formula, theory, remark, interfacial work of separation [J/m2]
Cu (001)/lithium niobate-structured LiNbO3 (11−20) interface, ML-r2SCAN+rVV10, this method failed a lab check, 0.99